Machine-learning estimates, not calculations

| crystal | case | theory | remark | result |
|---|---|---|---|---|
| baddeleyite-type HfO₂ | N_O–Naᵢ complex | ML-DFT-HSE06 | shallow levels aren't counted | ε(2−/0) − E_v 5.68 eV |
| 4H-SiC | Al_C–Ta_Si complex | ML-DFT-HSE06 | - | E_b (neutral defects, isolated defects minus complex) 2.15 eV |